{"formula": "BaZr7Te3S12", "sg": "P-3m1", "case": "at 300 K", "xc": "ML-r2SCAN+rVV10", "tunnelling percent of conductivity": 7}
{"formula": "Au4Ba3Sn4", "sg": "No. 71", "xc": "ML-DFT (r2SCAN)", "hydrostatic bulk modulus [GPa]": 53}
{"formula": "AgCuIn4", "sg": "No. 123", "xc": "ML-DFT (r2SCAN)", "interband ε2 (5 eV)": 2.5}
{"formula": "Al3Ge21Ru24Zr4", "sg": "No. 39", "xc": "ML-DFT (r2SCAN)", "states at the Fermi level [per eV per atom]": 0.24}
{"formula": "monoclinic Ga2O3(100) on rhombohedral Sb2Te3(0001)", "xc": "ML-r2SCAN+rVV10", "shortest distance across [Å]": 3.3}
{"formula": "HfPd2Y2Zn3", "sg": "No. 38", "xc": "ML-DFT (r2SCAN)", "lowest plasma frequency [eV]": 2.8}
{"formula": "Ga3GeNb2", "sg": "No. 12", "xc": "ML-DFT (r2SCAN)", "vibrational free energy (100 K) [meV/atom]": 28}
{"formula": "CaH5Li", "sg": "No. 15", "xc": "ML-r2SCAN and HSE06", "strongest infrared line's intensity [km/mol]": 2602}
{"formula": "Eu4Ir2Ru", "sg": "No. 63", "xc": "ML-DFT (r2SCAN)", "colour CIELAB (L*)": 76}
{"formula": "CsF5MgRb2", "sg": "No. 71", "xc": "ML-r2SCAN shifted to the HSE06 gap", "refractive index at 589 nm": 1.5}
{"formula": "In2MoO7", "sg": "No. 87", "xc": "ML-r2SCAN+rVV10", "predicted least direct gap [eV]": 2.1}
{"formula": "Ca2Y2Al2Ag2S9", "sg": "P21/c", "xc": "ML-DFT (r2SCAN)", "volume [Å³ per atom]": 22}
{"formula": "Pu4WS10", "sg": "P21/c", "xc": "ML-DFT (r2SCAN)", "spin polarisation of current [%]": 97}
{"formula": "Au3Cu4Fe", "sg": "No. 139", "xc": "ML-DFT (r2SCAN)", "density [g/cm³]": 13}
{"formula": "GaMnV6", "sg": "No. 200", "xc": "ML-DFT (r2SCAN)", "lead of parallel spins over the best other order [meV per magnetic atom]": -24}
{"formula": "SrYPS", "sg": "R3m", "xc": "ML-r2SCAN + spin-orbit coupling", "conduction spin splitting [meV]": 0}
{"formula": "Cd3In2Se6", "sg": "No. 146", "xc": "ML-r2SCAN + spin-orbit coupling", "conduction spin splitting [meV]": 0}
{"formula": "AlCuO32Sr30", "sg": "No. 123", "case": "at 300 K", "xc": "ML-DFT (r2SCAN)", "lattice thermal diffusivity [mm²/s]": 1.6}
{"formula": "LiMnS2", "sg": "No. 164", "xc": "ML-DFT (r2SCAN)", "magnetisation [T]": 0.39}
{"formula": "Bi2NaO11SbSi2", "sg": "No. 2", "xc": "ML-DFT (r2SCAN)", "hole mass (along c) [m_e]": 5}
{"formula": "O10Sn3Ti2", "sg": "No. 113", "xc": "ML-r2SCAN shifted to the HSE06 gap", "refractive index at 589 nm": 2.2}
{"formula": "Cu2InAlTe4", "sg": "I-4", "case": "Ba on In's site, in the growth that favours it most", "xc": "ML-r2SCAN+rVV10 with HSE06 band edges", "remark": "further charges may be stable", "formation energy with Fermi level at valence band top (charge 0) [eV]": 2.5}
{"formula": "AlAu4In2Sr", "sg": "No. 166", "xc": "ML-DFT (r2SCAN)", "rms Fermi velocity [×10⁵ m/s]": 10}
{"formula": "Ga5LaPt2", "sg": "No. 71", "xc": "ML-DFT (r2SCAN)", "least unscreened plasma energy over polarisations [eV]": 4.4}